Fe₂NiTiZn₂ (P4/nmm)
functional: ML-r²SCAN
estimated VBM–CBM gap: 0.0 eV

Bi₂C₈SrTaZr₈ (R-3m)
functional: ML-r²SCAN
estimated VBM–CBM gap: 0.0 eV

Al₂P₃₂Si₃₃Sr₃ (P2/m)
functional: ML-r²SCAN
estimated VBM–CBM gap: 0.5 eV

CrF₆Rh (P-31c)
functional: ML-r2SCAN+U
estimated VBM–CBM gap: 2.0 eV